Machine-learning estimates, not calculations

crystal, space group, system, theory, result
wurtzite AlN, P63mc, Nb on Al's site next to interstitial H, ML-estimated HSE, E_bind (positive means attraction) for Nb_Al^+2 + H_i^+1 ⇌ (Nb_Al-H_i)^+3 -0.95 eV
zinc-blende ZnSe, F-43m, Ta on Zn's site next to interstitial Be, ML-predicted HSE, E_bind (positive means attraction) for Ta_Zn^+1 + Be_i^0 ⇌ (Ta_Zn-Be_i)^+1 0.81 eV
zincblende GaAs, -, Re–C complex (Re_Ga–C_i), estimated HSE, E_bind (positive means attraction) for EF at the VBM 0.31 eV
hexagonal La2O3, P-3m1, Ca–Ti complex (Ca_La–Ti_La), estimated HSE, E_bind (positive means attraction) for Ca_La^-1 + Ti_La^+1 ⇌ (Ca_La-Ti_La)^0 0.3 eV
HfO2, Pca21, Ti on Hf's site next to interstitial H, surrogate HSE, E_bind (positive means attraction) for Ti_Hf^-1 + H_i^+1 ⇌ (Ti_Hf-H_i)^0 0.5 eV
4H-SiC, P6_3mc, Cl–N complex (Cl_C–N_i), surrogate HSE, E_bind (positive means attraction) for Cl_C^-1 + N_i^-1 ⇌ (Cl_C-N_i)^-2 1.05 eV
diamond cubic Si, -, Au–Pd complex (Au_Si–Pd_Si), ML-HSE, E_bind (positive means attraction) for Au_Si^0 + Pd_Si^0 ⇌ (Au_Si-Pd_Si)^0 1.51 eV
h-BN, P6_3/mmc, Al–Ti complex (Al_B–Ti_B), ML-HSE, E_bind (positive means attraction) for EF at the CBM 0.17 eV
cubic InP, F-43m, P–Re complex (P_In–Re_In), ML-predicted HSE, E_bind (positive means attraction) for P_In^+1 + Re_In^0 ⇌ (P_In-Re_In)^+1 0.45 eV
InGaZnO4, P2/m, "N–Ta complex (N_O–Ta_Ga), chemically ordered alloy", surrogate HSE, E_bind (positive means attraction) for N_O^0 + Ta_Ga^+2 ⇌ (N_O-Ta_Ga)^+2 -0.21 eV
2H-MoS2, P6_3/mmc, Cl–Ga complex (Cl_S–Ga_Mo), surrogate HSE, E_bind (positive means attraction) for Cl_S^0 + Ga_Mo^-2 ⇌ (Cl_S-Ga_Mo)^-2 1.55 eV
wurtzite ZnO, P6_3mc, Lu–Fe complex (Lu_Zn–Fe_i), ML-predicted HSE, E_bind (positive means attraction) for Lu_Zn^+1 + Fe_i^0 ⇌ (Lu_Zn-Fe_i)^+1 0.07 eV
β-Ga2O3, C2/m, Cd on Ga's site next to Sn on Ga's site, estimated HSE, E_bind (positive means attraction) for Cd_Ga^+1 + Sn_Ga^+1 ⇌ (Cd_Ga-Sn_Ga)^+2 -0.23 eV
HfSiO4, I41/amd, B on Si's site next to Sc on Hf's site, ML-estimated HSE, E_bind (positive means attraction) for B_Si^+1 + Sc_Hf^-1 ⇌ (B_Si-Sc_Hf)^0 0.91 eV
monoclinic ZrO2, P2_1/c, Fe–Li complex (Fe_Zr–Li_Zr), estimated HSE, E_bind (positive means attraction) for Fe_Zr^0 + Li_Zr^-1 ⇌ (Fe_Zr-Li_Zr)^-1 0.64 eV
bixbyite In2O3, -, C–S complex (C_O–S_O), estimated HSE, E_bind (positive means attraction) for Fermi level at the host's own trapped hole's level -4.84 eV